Surrogate-model predictions

crystal, method, remark, result
film of ZrSi(010) on NiSb(10-10), ML-r2SCAN+rVV10, -, ideal work of separation (W_sep) 1.32 J/m2
Fm-3m CaO(100) on Pnma ScAlO3(100), ML-r2SCAN+rVV10, -, ideal work of separation (W_sep) 0.95 J/m2
Fm-3m Li2Te(110) on I-42m Cu2HgGeS4(110), ML-r2SCAN+rVV10, -, ideal work of separation (W_sep) 0.56 J/m2
film of ScAs(100) on AlP(100), ML-r2SCAN+rVV10, this method failed a lab check: work of separation, ideal work of separation (W_sep) 1.52 J/m2
film of Ag(111) on Bi2O2Se(101), ML-r2SCAN+rVV10, this method failed a lab check: work of separation, ideal work of separation (W_sep) 0.68 J/m2
film of CoGe(100) on YZn(110), ML-r2SCAN+rVV10, -, ideal work of separation (W_sep) 3.58 J/m2
film of MoC(11-20) on TiAl3(112), ML-r2SCAN+rVV10, -, ideal work of separation (W_sep) 4.35 J/m2
Sc(0001) on KBr(110) (rock salt structure), ML-r2SCAN+rVV10, this method failed a lab check: a work of adhesion's change between two substrates, separation work 0.64 J/m2
C2/m Sc2Si2O7(010) on P-3m1 SnSe2(0001), ML-r2SCAN+rVV10, -, ideal work of separation (W_sep) 0.41 J/m2
Ag(001) on wolframite-type MgWO4(010), ML-r2SCAN+rVV10, this method failed a lab check: a work of adhesion's change between two substrates, separation work 0.58 J/m2
film of Nb5N6(10-10) on HfB12(100), ML-r2SCAN+rVV10, -, ideal work of separation (W_sep) 4.2 J/m2
film of ScGe(111) on YNiSb(110), ML-r2SCAN+rVV10, this method failed a lab check: work of separation, ideal work of separation (W_sep) 1.95 J/m2
film of WC(10-10) on CaTe(100), ML-r2SCAN+rVV10, this method failed a lab check: work of separation, ideal work of separation (W_sep) 0.8 J/m2
film of BiInO3(010) on BaSnO3(110), ML-r2SCAN+rVV10, -, ideal work of separation (W_sep) 2.63 J/m2
film of Nb3S4(10-10) on TaSi2(10-10), ML-r2SCAN+rVV10, -, ideal work of separation (W_sep) 2.64 J/m2
film of rock-salt NbN(100) on YGe3(010), ML-r2SCAN+rVV10, -, ideal work of separation (W_sep) 1.97 J/m2
film of ScRh3(100) on Zr3Te(110), ML-r2SCAN+rVV10, -, ideal work of separation (W_sep) 5.63 J/m2
film of Ti5Si3(0001) on Pd2Si(0001), ML-r2SCAN+rVV10, -, ideal work of separation (W_sep) 3.65 J/m2
film of LaRu2(110) on Hf5Te4(100), ML-r2SCAN+rVV10, -, ideal work of separation (W_sep) 2.18 J/m2
film of NiSb2(101) on Ti8C5(01-15), ML-r2SCAN+rVV10, -, ideal work of separation (W_sep) 2.22 J/m2
film of In(101) on Zr2Ni(101), ML-r2SCAN+rVV10, -, ideal work of separation (W_sep) 2.61 J/m2
film of TaN(11-20) [P-62m] on hexagonal NbN(10-10), ML-r2SCAN+rVV10, -, ideal work of separation (W_sep) 2.34 J/m2
film of Mo3Ge(100) on Ni3Ge(110), ML-r2SCAN+rVV10, -, ideal work of separation (W_sep) 5.12 J/m2
P63/mmc Ru(0001) on R-3m Bi(01-12), ML-r2SCAN+rVV10, -, ideal work of separation (W_sep) 2.68 J/m2